These calculated values have been blurred a little, so none is exact

[approximate HSE06] HfO2 (Pca21), Hf vacancy (remark: the host may rearrange around v_Hf(-1); v_Hf can rearrange into a lower defect): (−/2−) double acceptor level above the valence band = 1.39 eV
[approximate HSE06] monoclinic zirconium oxide (P2_1/c, #14), tungsten-on-zirconium substitution: (+/0) donor level above the valence band = 3.32 eV
[approximate HSE06] 4H-carborundum (P6_3mc, #186), oxygen in an interstitial position neighboring a titanium-on-silicon substitution: (0/2−) transition level above the valence band = 2.78 eV
[approximate HSE06] A-type lanthanum(III) oxide, hydrogen in an interstitial position neighboring a zirconium-on-lanthanum substitution: (0/2−) transition level above the valence band = 4.47 eV
[approximate HSE06] alpha-Al2O3 (R-3c), C on Al's site next to Zn on Al's site: (2+/+) double donor level above the valence band = 0.82 eV